ML-DFT (r2SCAN) gives HfMn4Ni15 [P4/mmm] an elastic stiffness constant C66 of 136.1 GPa.
ML-DFT (r2SCAN) gives BaPd2Si [Pmmn, #59] an elastic stiffness constant C66 of 29.7 GPa.
ML-DFT (r2SCAN) gives BaNb2Rh2 [I4/mmm, #139] an elastic stiffness constant C66 of 54.9 GPa.
ML-DFT (r2SCAN) gives ScPd6Sn [P4/mmm, #123] an elastic stiffness constant C66 of 81.0 GPa.
ML-DFT (r2SCAN) gives NiAu5Zn6 [Immm, #71] an elastic stiffness constant C66 of 57.0 GPa.
ML-DFT (r2SCAN) gives Ga2Al2Sb2S9 [Pbam] an elastic stiffness constant C66 of 20.6 GPa.
ML-DFT (r2SCAN) gives La5V2Ni3 [Pnma, #62] an elastic stiffness constant C66 of 17.4 GPa.
ML-r²SCAN+rVV10 predicts that Tl2Sr2S3 [C2/c] has an elastic stiffness constant C66 of 18.7 GPa.
ML-DFT (r2SCAN) predicts that ZrTiPd2Cu2Pt2 [P-4m2, #115] has an elastic stiffness constant C66 of 80.2 GPa.
ML-DFT (r2SCAN) predicts that Bi2InIS4 [I-42m, #121] has an elastic stiffness constant C66 of 23.4 GPa.
ML-DFT (r2SCAN) gives CoNi4 [I4/m] an elastic stiffness constant C66 of 103.1 GPa.
ML-DFT (r2SCAN) predicts that SrIr3As [P4/nmm] has an elastic stiffness constant C66 of 100.2 GPa.
ML-DFT (r2SCAN) predicts that LaCo2Si2Pt [I4/mmm] has an elastic stiffness constant C66 of 95.2 GPa.
ML-DFT (r2SCAN) predicts that Al3Co2RhAs3 [Amm2, #38] has an elastic stiffness constant C66 of 72.0 GPa.
ML-DFT (r2SCAN) gives Y3CuO [Cmcm, #63] an elastic stiffness constant C66 of 44.3 GPa.
ML-DFT (r2SCAN) gives Ge2SnIrO6 [P-1, #2] an elastic stiffness constant C66 of 43.4 GPa.